Estimates, from a fitted model

# ML-estimated band-gap energy [electronvolts]; ML-estimated indentation hardness [GPa]; ML-estimated formation enthalpy per atom [eV/atom]; ML-estimated shear modulus [GPa]
NaCa₂TiPt₂O₈F is 2.37 6.4 -2.25 49.6
BaAg₂GeSe₃O is 1.75 2.0 -1.03 16.9
NaSiHgSbS₅ is 2.42 1.5 -0.65 14.1
cesium rubidium sodium sulfide (CsRb₀.₈Na₀.₂S) is 3.12 0.74 -1.27 7.6
Cs₁.₈In₀.₂NaVCl₆ is 2.43 1.5 -1.96 10.0
Sc₀.₉₈Sm₀.₀₂PO₄ (I4₁/amd) is 7.09 11 -3.29 84
strontium calcium tin sulfide (SrCaSnS₄) (P2₁/m) is 2.58 2.2 -1.60 19.5
Ba₆PrFe(AlS₃)₆ is 2.09 2.6 -1.88 20.3
KY(Te₂O₅)₂ is 3.70 3.5 -1.75 21.8
copper manganese oxide (Cu₀.₉Mn₀.₁O) is 1.51 5.0 -0.90 38.8
zinc gallium tin oxide (Zn₄.₃GaSn₁.₇O₈) is 2.97 6.1 -1.81 42.9
rubidium cesium fluoride (Rb₀.₄Cs₀.₆F) is 9.78 0.45 -2.87 11.3
rubidium lutetium telluride (RbLuTe₂) is 2.49 1.3 -1.52 18.5
indium tin telluride (In₂SnTe₃) is 0.46 1.3 -0.37 16.6
KAs₂I₃O₁₃ is 3.90 3.1 -0.87 20.5
BaLi0.2GeAg1.8Se4 is 1.62 1.7 -0.85 15.4
Ga₅C₃N is 1.57 10 0.03 90
InSClO₃ is 4.50 1.9 -1.43 11.0
strontium magnesium zinc nitride (SrMg₁.₉Zn₀.₁N₂) is 2.75 7.5 -0.90 68
barium calcium phosphide (BaCa₂P₂) is 2.16 2.9 -1.33 25.2
thallium indium tin selenide (Tl₀.₉In₀.₈Sn₀.₂Se₂) is 1.66 1.1 -0.54 13.2
FeGeN₂ is 1.58 11 -0.19 91
SnSe₀.₉₇F₀.₀₃ is 0.90 0.68 -0.47 19.1
potassium cadmium iodide (K₂CdI₄) (P2₁/m) is 3.65 0.38 -1.29 5.1
RbSb₃S₅ (Pnma) is 1.90 0.72 -0.53 12.9
TeH₁₂C₄Se₂I₄ is 2.30 1.0 -0.08 4.71
Rb2OSe9.4S0.6 is 1.87 0.8 -0.43 7.3
TlH₃C₂S₃ is 2.99 1.1 -0.01 6.2
InSeBr is 2.49 0.9 -0.82 10.3
Cu₁.₈Ag₀.₂HgGeS₄ is 1.38 2.5 -0.38 27.1
potassium zirconium silver chloride (K₃Zr₄Ag₂Cl₂₃) is 3.46 1.1 -1.90 7.2
aluminum cadmium oxide (Al₂Cd₅O₈) is 2.80 5.6 -1.99 41.7